Th3GeTe2 (P63/mmc) / ML-DFT (PBEsol) / bulk modulus B: 83 GPa
SnNbVO$_6$ (C2/m) / ML-r2SCAN, with HSE06's ε∞ / static dielectric constant: 27
Ca$_3$BiO (Pm$\bar{3}$m) / ML-r2SCAN meta-GGA / Drude plasma frequency: 3.7 eV
MgRh$_2$SnSe$_6$ (R3) / ML-HSE06 hybrid DFT / ε$_∞$: 14
amorphous Al$_{0.56}$Si$_{0.44}$O$_{1.72}$ / ML-r2SCAN meta-GGA (remark: a learned potential made the glass) / predicted E$_{gap}$ (incl. tail states): 4.5 eV
amorphous B$_{0.67}$La$_{0.33}$O$_x$N$_y$ (N/(N+O) = 0.42) / ML-r2SCAN+rVV10 (remark: a learned potential made the glass) / material density: 4.2 g/cm^3
YSi8Ni3Mo15Ru2 (Cmm2), (111) surface / ML-r2SCAN meta-GGA / work function Φ: 4.2 eV
AuCu3 on Cd2SeTe(110) / ML-r2SCAN meta-GGA / energy per unit interface area: 0.9 J m-2
Mn$_2$RhSi$_2$ (C2/m), (001) facet / ML-r2SCAN meta-GGA / surface energy σ: 1.6 J m-2
YAl$_4$In$_3$Ga$_3$CuO$_{18}$ (P$\bar{1}$) / ML-r2SCANh / ε$_∞$: 4.2
Bi2Sn2Se5 (P-3m1) / ML-r2SCAN and r2SCAN+rVV10 / static dielectric constant: 156
amorphous Ga$_{0.2}$Si$_{0.1}$Te$_{0.7}$ / an ML model of a learned potential / mass density ρ$_m$: 5.0 g/cm^3